A fitted model's guesses for possibly hypothetical materials (not first-principles results)

| compound | space group | functional | predicted band gap [eV] |
|---|---|---|---|
| OSrAuP | P-1 | ML-HSE | 0.53 |